# A fitted model's guesses for real and hypothetical materials

arsenic in tantalum at 600 K; ML-r2SCAN; grain-boundary segregation free energy ΔG$_{seg}$: -1.44 eV
Ca$_{4}$P$_{2}$S (I$\bar{4}$2d), (100)-oriented surface; ML-r2SCAN; E$_{vac}$ − E$_{VBM}$: 4.03 eV